Surrogate-model predictions

Within estimated r2SCAN+rVV10, TiO2(110) [P42/mnm] covered by hexagonal Hf3Al3C5(0001) (remark: this method failed a lab check: work of separation) is found to have an interfacial work of separation of 2.35 J/m^2.

Within estimated r2SCAN+rVV10, cubic LaMg(100) covered by cubic TaN(100) is found to have an interfacial work of separation of 1.9 J/m^2.

Within estimated r2SCAN+rVV10, Fm-3m TbAs(100) on P21/c MoO2(010) is found to have an interfacial work of separation of 1.18 J/m^2.

Within estimated r2SCAN+rVV10, I4/mcm W2B(101) on Fd-3m ZrMo2(110) is found to have an interfacial work of separation of 6.36 J/m^2.